Estimated by a model fitted to DFT

* gold(I) bromide (001) on lithium orthotantalate (001): ML-r2SCAN+rVV10 W_sep 0.26 J/m²
* SrHg(100) on Ba3As2O8(01-12): ML-r2SCAN+rVV10 (remark: this method failed a lab check: work of separation) W_sep 0.86 J/m²
* P-3m1 CaMg2N2(0001) on Pnma YCrO3(110): ML-r2SCAN+rVV10 W_sep 1.28 J/m²
* PdCoO2(01-12) on cadmium chloride (0001): ML-r2SCAN+rVV10 (remark: this method failed a lab check: work of separation) W_sep 0.32 J/m²
* tantalum monoboride (111) on cobalt disilicide (111): ML-r2SCAN+rVV10 W_sep 3.51 J/m²
* copper(111) on barium orthoplumbate (001): ML-r2SCAN+rVV10 (remark: this method failed a lab check: work of separation) W_sep 1.06 J/m²
* iron monostannide (20-21) on silver zinc tin sulfide (103): ML-r2SCAN+rVV10 (remark: this method failed a lab check: work of separation) W_sep 1.55 J/m²
* dizirconium silicide (001) on boron phosphide (110): ML-r2SCAN+rVV10 (remark: this method failed a lab check: work of separation) W_sep 3.36 J/m²
* Nb3Al2C(100) on sodium fluoride (100): ML-r2SCAN+rVV10 (remark: this method failed a lab check: work of separation) W_sep 0.85 J/m²
* C2/c GdNbO4(010) on I-4 ZnGa2S4(100): ML-r2SCAN+rVV10 W_sep 0.47 J/m²
* LaPt2(110) on copper gallium diselenide (110): ML-r2SCAN+rVV10 (remark: this method failed a lab check: work of separation) W_sep 1.94 J/m²
* titanium dioxide (110) (rutile structure) covered by titanium(0001): ML-r2SCAN+rVV10 (remark: this method failed a lab check: a work of adhesion's change between two substrates) W_sep 3.76 J/m²
* iron platinum (001) on barium tungstate (001): ML-r2SCAN+rVV10 (remark: this method failed a lab check: work of separation) W_sep 1.17 J/m²
* Pnnm NiSb2(010) on Pnna GeAsSe(001): ML-r2SCAN+rVV10 (remark: this method failed a lab check: work of separation) W_sep 0.31 J/m²
* LaPt2(110) on scandium diboride (0001): ML-r2SCAN+rVV10 W_sep 4.1 J/m²
* SRO(100) on hafnium diboride (0001): ML-r2SCAN+rVV10 W_sep 4.22 J/m²